Rough figures, taken from calculations and perturbed at random

Within approximate hybrid DFT (HSE06), O on S's site next to Ti on Mo's site in 2H-MoS2 (P63/mmc) is found to have an E_bind (positive if bound) for (O_{S}–Ti_{Mo}) (q = 0) formed from O_{S} (q = 0) + Ti_{Mo} (q = 0) of 0.47 eV.
Within approximate hybrid DFT (HSE06), Al on La's site next to Al on La's site in hexagonal La2O3 (P-3m1) is found to have an E_bind (positive if bound) for (Al_{La}–Al_{La}) (q = 0) formed from Al_{La} (q = 0) + Al_{La} (q = 0) of 0.25 eV.
Within approximate hybrid DFT (HSE06), oxygen-site chlorine next to oxygen-site fluorine (Cl_{O}–F_{O}) in corundum (Al2O3) is found to have an E_bind (positive if bound) for neutral pair from neutral constituents of 2.28 eV.
Within approximate hybrid DFT (HSE06), zinc at a substitutional site next to a copper interstitial (Zn_{Si}–Cu_{i}) in Si is found to have an E_bind (positive if bound) for (Zn_{Si}–Cu_{i}) (q = -1) formed from Zn_{Si} (q = -2) + Cu_{i} (q = +1) of 1.87 eV.
La on Zr's site next to W on Hf's site in HfZrO4 (Pc) (an ordered alloy) was studied in approximate hybrid DFT (HSE06), where its ε(1-/2-) − E_v equals 4.95 eV.
Within approximate hybrid DFT (HSE06), indium-site germanium next to indium-site germanium (Ge_{In}–Ge_{In}) in bixbyite In2O3 is found to have an E_bind (positive if bound) for neutral pair from neutral constituents of -0.73 eV.
Gallium-site beryllium next to gallium-site lithium (Be_{Ga}–Li_{Ga}) in beta-Ga2O3 (C2/m) was studied in approximate hybrid DFT (HSE06), where its E_bind (positive if bound) for neutral pair from neutral constituents equals 0.26 eV.
Nitrogen-site sulfur next to gallium-site silicon (S_{N}–Si_{Ga}) in GaN was studied in approximate hybrid DFT (HSE06), where its E_bind (positive if bound) for neutral pair from neutral constituents equals -0.64 eV.
Migration of the beryllium interstitial in ZnO (charge state +2) was studied in approximate hybrid DFT (HSE06), where its E_m in the (0 0 1) plane equals 0.59 eV.
Migration of the boron interstitial in SrTiO3 (I4/mcm) (tetragonal, charge state +3) was studied in approximate DFT (r2SCAN), where its energy barrier for three-dimensional migration equals 1.87 eV.
Within approximate hybrid DFT (HSE06), N on O's site next to a vacancy of O in monoclinic ZrO2 (P21/c) (remark: the host may rearrange around N_O–v_O(+7); N_O–v_O(+7) may not be converged; N_O–v_O(+6) may not be converged) is found to have an ε(7+/6+) − E_v of 0.73 eV.
Migration of the gold interstitial in HfSiO4 (I41/amd) (zircon-type, charge state -1) was studied in approximate DFT (r2SCAN), where its E_m along [0 0 1] equals 0.12 eV.